Surrogate-model predictions

formula  system  functional  result
diamond cubic silicon  F–Te defect pair (F$_{\mathrm{Si}}$–Te$_{\mathrm{Si}}$)  ML-estimated HSE06  complex binding energy (F$_{\mathrm{Si}}$′ + Te$_{\mathrm{Si}}^{×}$ → (F$_{\mathrm{Si}}$-Te$_{\mathrm{Si}}$)′, positive means attraction) 2.57 eV
cubic cerium dioxide  La–vacancy defect pair (La$_{\mathrm{Ce}}$–V$_{\mathrm{O}}$)  surrogate HSE06  complex binding energy (neutral defects, positive means attraction) 2.78 eV